Estimated by a model fitted to DFT

We ran ML-r2SCAN+rVV10 on P-3m1 SrMg2Bi2(0001) on Fd-3m C(111) and found that its work per unit area to separate the interface into two free surfaces is 1.7 J/m2.
We ran ML-r2SCAN+rVV10 on Ta2B (001) (I4/mcm)/NdB3O6 (10-1) (C2/c) (remark: this method failed a lab check: work of separation) and found that its work per unit area to separate the interface into two free surfaces is 1.8 J/m2.
We ran ML-r2SCAN+rVV10 on MoS2 (0001) (P63/mmc)/SnWO4 (010) (Pnna) and found that its work per unit area to separate the interface into two free surfaces is 0.2 J/m2.
We ran ML-r2SCAN+rVV10 on Li2AgSb (110) (F-43m)/NiF2 (110) (P42/mnm) and found that its work per unit area to separate the interface into two free surfaces is 1.2 J/m2.
We ran ML-r2SCAN+rVV10 on Zr5Al3C (10-10) (P63/mcm)/WSi2 (101) (I4/mmm) and found that its work per unit area to separate the interface into two free surfaces is 3.3 J/m2.
We ran ML-r2SCAN+rVV10 on Pbam Bi2Al4O9(010) on R-3m NaLuS2(10-14) and found that its work per unit area to separate the interface into two free surfaces is 0.4 J/m2.
When B13C2 (0001) (R-3m)/ScAl3N4 (010) (Cm) [wurtzite (11-20)] is calculated with ML-r2SCAN+rVV10 (remark: this method failed a lab check: work of separation), the work per unit area to separate the interface into two free surfaces is 3.5 J/m2.
We ran ML-r2SCAN+rVV10 on Nb6C5 (11-1) (C2/m)/VN (100) (Fm-3m) and found that its work per unit area to separate the interface into two free surfaces is 2.5 J/m2.
We ran ML-r2SCAN+rVV10 on Fm-3m Pd(100) on P63mc BeO(0001)A (remark: this method failed a lab check: work of separation) and found that its work per unit area to separate the interface into two free surfaces is 1.6 J/m2.
When ZrAl3 (101) (I4/mmm)/Li2Te (111) (Fm-3m) is calculated with ML-r2SCAN+rVV10 (remark: this method failed a lab check: work of separation), the work per unit area to separate the interface into two free surfaces is 0.7 J/m2.
When Nd2O2Se (01-11) (P-3m1)/SrTiO3 (100) (Pm-3m) is calculated with ML-r2SCAN+rVV10, the work per unit area to separate the interface into two free surfaces is 1.5 J/m2.
We ran ML-r2SCAN+rVV10 on SnO2 (110) (P42/mnm)/LaOF (001) (P4/nmm) and found that its work per unit area to separate the interface into two free surfaces is 1.9 J/m2.